1. amorphous Si57Al37Ca6 oxynitride with 37% N: ML-r2SCAN+rVV10 (remark: a learned potential made the glass) formation energy per atom -2.31 eV per atom
2. monoclinic La2 Li1 Mo1 Na1 O7 in C2/c: ML-r2SCAN+U, with HSE06's ε∞ static k value 19.2
3. In0.8125Ga0.1875P/In0.9375Ga0.0625P heterojunction on a (001) InP substrate: ML-HSE06 with spin–orbit coupling (remark: this method failed a lab check) valence band offset (In0.8125Ga0.1875P relative to In0.9375Ga0.0625P) 0.05 eV
4. TiIr3(110) on top of InNbO4(010): ML-r2SCAN+rVV10 with HSE06 band edges (remark: this method failed a lab check) n-type SBH 1.16 eV
5. trigonal O9 Sr4 V2 in P-3c1: ML-r²SCAN (remark: without LO-TO splitting) highest-frequency Γ mode without LO–TO splitting 751 cm^-1
6. CaZn2As2(0001) with a PtSn(10-10) overlayer: ML-r2SCAN+rVV10 (remark: this method failed a lab check) work of separation per unit area 1.00 J m-2
7. tetragonal In2 Sb1 Se1 in I4_1/amd: ML-r2SCAN+rVV10 elastic shear modulus 30.5 GPa
8. (Ba,Cs)O_x-inserted amorphous SiO2/HfO2 (inserted cations: 75% Ba, 25% Cs): ML-r²SCAN (remark: a learned potential made the glass; this method failed a lab check; the HfO2 is largely crystalline) threshold-voltage change (ΔV_TH) -1.566 V
9. BaAu2P4(001) with an InAs(110) overlayer: ML-r2SCAN+rVV10 (remark: this method failed a lab check) work of separation per unit area 0.95 J m-2
10. rhombohedral Lu1 O2 Rb1 in R-3m, substitutional vanadium on the lutetium site: ML-r2SCAN with HSE06 band edges (remark: further charges may be stable) (1+/0) charge transition level above the VBM 2.69 eV
11. amorphous As0.9Ta0.1O2.5 on InP: ML-r2SCAN with hybrid band edges (remark: a learned potential made the glass; this method failed a lab check) ΔE_c (As0.9Ta0.1O2.5 minus InP) 1.79 eV
12. double perovskite Sr2CaWO6 in P2_1/c, substitutional lithium on the strontium site (Li_Sr): ML-DD-RSH-CAM (remark: further charges may be stable) (0/1-) charge transition level above the VBM 2.33 eV